Machine-learning estimates, not calculations

ML-estimated r2SCAN+rVV10 gives a tetragonal Hf$_5$Te$_4$ (110)/cubic SrHg (100) stack a work of separation of 1.02 J/m².

ML-estimated r2SCAN+rVV10 predicts that a TaN (11$\bar{2}$0) [P$\bar{6}$2m]/NaCl-type TbAs (100) stack has a work of separation of 1.35 J/m².

ML-estimated r2SCAN+rVV10 predicts that Fd-3m TiW(100) [bcc (100)] on F-43m InSb(110) (remark: this method failed a lab check: work of separation) has a work of separation of 2.29 J/m².

ML-estimated r2SCAN+rVV10 gives a monoclinic As$_2$Te$_3$ (001)/cubic SrF$_2$ (111) stack a work of separation of 0.24 J/m².

ML-estimated r2SCAN+rVV10 gives Ce(111) on RuB2(210) (ruthenium diboride structure) (remark: this method has passed no lab check, and failed one on pairs that react) a work of separation of 3.69 J/m².

ML-estimated r2SCAN+rVV10 predicts that P-6m2 NbN(10-12) on P63/mmc C(0001) has a work of separation of 1.28 J/m².

ML-estimated r2SCAN+rVV10 predicts that a body-centered cubic Na (100)/1:2 ordered perovskite Ba$_3$MgNb$_2$O$_9$ (01$\bar{1}$1) stack (remark: this method failed a lab check: work of separation) has a work of separation of 1.24 J/m².

ML-estimated r2SCAN+rVV10 gives a rhombohedral BaNiF$_6$ (10$\bar{1}$0)/tetragonal CaMoO$_4$ (112) stack a work of separation of 0.63 J/m².